Neither calculated nor measured, every value below is a machine-learned model's estimate of what the named method would find. Some random noise has been added.

With the ML-predicted r2SCAN functional, the segregation energy per atom (most stable interface position minus a position inside the semiconductor) for Zn substituting for Si at an interface site in the Ta2C/Si(001) stack (remark: an idealized interface) works out to -2.2 eV.
Evaluating the sequential binding energy (energy with which the preformed neutral cluster holds one further neutral interstitial) for an interstitial Ag atom trapped by a cluster of one In substituted next to a vacancy in silicon with ML-predicted HSE06 gives about 3.4 eV.
System: germanium with Te substituting for Ge sitting right next to an interstitial Al atom (remark: all defects neutral); functional: ML-predicted HSE06; defect-pair binding energy: 0.9 eV.
If you need the binding energy (separated minus paired, all defects neutral) for interstitial Sc and the H_i defect on neighbouring sites in 4H-SiC, ML-predicted HSE06 gives 1.1 eV.
System: Os(0001) bonded to BeO(11-20) (wurtzite structure) with O at an areal density of 12.3 nm^-2 in between (remark: this method failed a lab check: a work of adhesion's change between two substrates); functional: ML-predicted r2SCAN+rVV10; work of separation: 0.5 J/m2.
The ML-predicted HSE06 functional places the trap binding energy (last interstitial only, all species neutral, positive if trapped) for an interstitial Nb atom added to a cluster of one Sb substituted next to a vacancy in germanium at about 3.1 eV.
With ML-predicted HSE06, the complex binding energy (sum of the two neutral formation energies minus that of the neutral pair) for the Au_Si substitutional defect immediately neighbouring the Br-on-Si substitution in silicon is 2.6 eV.
The table lists the ML-predicted HSE06 pairing energy (isolated neutral defects minus neutral pair, positive if bound) for vanadium occupying one Ge site directly beside an extra Na atom between lattice sites in SiGe, ordered as zinc blende (the real alloy is random) as about 0.7 eV.
For the bulk-to-interface segregation energy for an interstitial H atom placed at the Mg (hcp)-on-Si(110) interface (remark: an idealized interface), the ML-predicted r2SCAN value is -1.2 eV.
For the defect-pair binding energy for one vanadium atom in an interstitial position as a nearest neighbour of Ni at a site normally held by N in Si2N2O (remark: all defects neutral), the ML-predicted HSE06 value is 3.1 eV.
ML-predicted r2SCAN puts the interfacial work of separation for the Y(0001)/polar orthorhombic hafnia-type HfO2(210) interface after the addition of a sheet density of 1.1e15 Cl atoms per cm² (remark: not checked against measurements) at 1.5 J/m².
For interstitial Co and Ta at a site normally held by Al on neighbouring sites in zinc-blende AlAs, we find the ML-predicted HSE06 defect binding energy (pair and separate parts all uncharged, positive means bound) to be 1.5 eV.
Result for the Zn interstitial located at the Si(001)/amorphous Zr0.9Al0.1O1.95 boundary (remark: an idealized interface; a learned potential made the glass), ML-predicted r2SCAN level, interface segregation energy (referenced to the dopant inside the semiconductor, negative if the best interface site attracts it): about -0.8 eV.
The trap binding energy (last interstitial only, all species neutral, positive if trapped) for the dopant-decorated vacancy Bi4V in silicon with interstitial Cu attached, according to ML-predicted HSE06, is 0.61 eV.
With the ML-predicted r2SCAN+rVV10 functional, the relaxed work of separation for Pt(001) on rock salt-type KCl(110) with 1.2e15 atoms/cm² of Cr where the two meet (remark: this method failed a lab check: a work of adhesion's change between two substrates) works out to about 0.9 J/m2.
